Estimates for ideal, clean interfaces

At the estimated r2SCAN+rVV10 level, orthorhombic tungsten diphosphide (010) grown on orthorhombic Ta5B6(010) shows a work of separation (WoS) of 2.82 J/m².

At the estimated r2SCAN+rVV10 level, face-centered cubic palladium(100) grown on α-Co2Si(001) shows a work of separation (WoS) of 4.05 J/m².

According to estimated r2SCAN+rVV10, the Mo-terminated trimolybdenum silicide (001) (A15 type)/rhodium(001) interface (remark: this method has passed no lab check, and failed one on pairs that react) has an interfacial cleavage energy of 5.42 J/m².

According to estimated r2SCAN+rVV10, I4/m Zr5Te4(110) on I4/mcm CuAl2(101) has a work of separation (WoS) of 1.11 J/m².

According to estimated r2SCAN+rVV10, hexagonal niobium disilicide (0001) grown on A15 Nb3Au(111) has a work of separation (WoS) of 3.73 J/m².

According to estimated r2SCAN+rVV10, cubic MgPd(110) grown on hexagonal Zr5Si3(10-10) has a work of separation (WoS) of 3.11 J/m².

At the estimated r2SCAN+rVV10 level, CsCl-type ErMg(110) grown on cubic SrMg(110) shows a work of separation (WoS) of 1.47 J/m².

At the estimated r2SCAN+rVV10 level, Co2Si-type dinickel germanide (001) grown on tetragonal Ta2Se(001) shows a work of separation (WoS) of 1.33 J/m².

According to estimated r2SCAN+rVV10, tetragonal Hf3Te2(001) grown on B1 magnesium oxide (100) (remark: this method failed a lab check: work of separation) has a work of separation (WoS) of 0.37 J/m².

According to estimated r2SCAN+rVV10, I4/mmm Pt2Si(100) on Fm-3m DyH2(111) has a work of separation (WoS) of 2.63 J/m².

According to estimated r2SCAN+rVV10, orthorhombic silver selenate (001) grown on palmierite-type barium orthovanadate (0001) has a work of separation (WoS) of 0.55 J/m².

According to estimated r2SCAN+rVV10, rhombohedral CaPdF6(01-12) grown on cubic rubidium selenide (111) has a work of separation (WoS) of 0.94 J/m².